# ML estimates for known or invented materials (not calculations)

When SrCaSi4 (Immm) is calculated with ML-r2SCAN, the N(EF) is 0.355 per eV per atom.
When Nd2Si4IrAu3 (Pnnm) is calculated with ML-r2SCAN, the N(EF) is 0.337 per eV per atom.
We ran ML-r2SCAN+U+rVV10 on Rb3Co2Cl8 (C2/m) and found that its N(EF) is 0.580 per eV per atom.
When orthorhombic Al3Ca8Cu4Zn9 (Fmmm) is calculated with ML-r2SCAN, the N(EF) is 0.500 per eV per atom.
We ran ML-r2SCAN on orthorhombic GaNb5Rh6 (Immm) and found that its N(EF) is 0.556 per eV per atom.
We ran ML-r2SCAN on orthorhombic CaGa2I2Ir2MgRh2 (Imm2) and found that its N(EF) is 0.326 per eV per atom.
We ran ML-r2SCAN on hexagonal InNb6S3Se5 (P-6) and found that its N(EF) is 0.226 per eV per atom.
We ran ML-r2SCAN on hexagonal Fe6Sn7 (P6/mmm) and found that its N(EF) is 0.433 per eV per atom.
When orthorhombic CoGePd6 (Pbca) is calculated with ML-r2SCAN, the N(EF) is 0.498 per eV per atom.
When cubic Hf3NZn (Pm-3m) is calculated with ML-r2SCAN, the N(EF) is 0.507 per eV per atom.
We ran ML-r2SCAN on orthorhombic Cu2Zr (Cmcm) and found that its N(EF) is 0.396 per eV per atom.
When monoclinic Ru4TaZr3 (C2) is calculated with ML-r2SCAN, the N(EF) is 0.400 per eV per atom.
When monoclinic Ir4Zr5 (C2/m) is calculated with ML-r2SCAN, the N(EF) is 0.686 per eV per atom.
We ran ML-r2SCAN on monoclinic Al2B8Bi (C2/m) and found that its N(EF) is 0.129 per eV per atom.
When orthorhombic Cr5GeRh6 (Immm) is calculated with ML-r2SCAN, the N(EF) is 0.73 per eV per atom.
When tetragonal Co2CuSc (P4/mmm) is calculated with ML-r2SCAN, the N(EF) is 0.474 per eV per atom.